# Values estimated by a neural network for real and hypothetical materials (not calculations)

Q: What does an ML model of a learned potential give for Ge0.51Mg0.29Al0.2O1.61 glass?
A: The density is 3.38 g/cm³.

Q: What does ML-r²SCAN give for a neutral O vacancy in NpAsO4 (I41/amd) (at the O-rich extreme)?
A: The formation energy is 3.09 eV.

Q: What does ML-r²SCAN give for K2LiN3H6 (P42/m)?
A: The electronic permittivity is 2.60.

Q: What does ML-r²SCAN give for TaMo on a-Al2O3 (remark: a learned potential made the glass; this method failed a lab check)?
A: The effective work function is 3.93 eV.

Q: What does ML-r²SCAN give for a Pd2NdO4(001) slab (I41/a)?
A: The work function is 5.14 eV.

Q: What does ML-r²SCAN give for largely disordered La on a-Al2O3 (remark: a learned potential made the glass; this method failed a lab check)?
A: The effective work function is 3.36 eV.

Task: estimate the ML-r2SCAN+rVV10 result for Sb (0001)/CaTiO3 (001) (remark: this method failed a lab check).
Answer: work of separation 0.34 J/m²

Task: estimate the ML-r²SCAN result for Re3InN6 (P6322).
Answer: electronic permittivity by r2SCAN 13.3

Q: What does ML-r2SCAN+rVV10 give for In0.79B0.08C0.08N0.05 glass (density 2.233 g/cm³) (remark: a learned potential made the glass)?
A: The formation energy is 0.07 eV/atom.

Q: What does an ML model of the study of adsorption in HSE06+D4 (starting from r2SCAN+rVV10's structures) give for the (0001) surface of La6Hf3Mg3Zr4 (P312)?
A: The adsorption energy of S by HSE06+D4 is -3.37 eV.

Q: What does ML-r2SCAN+rVV10 give for amorphous Te62Hf25Al7Bi6 oxide (remark: a learned potential made the glass)?
A: The formation energy is -1.89 eV/atom.

Q: What does ML-r²SCAN give for the (021) surface of CsMg2P3O10 (Pbcn)?
A: The surface energy is 0.58 J/m2.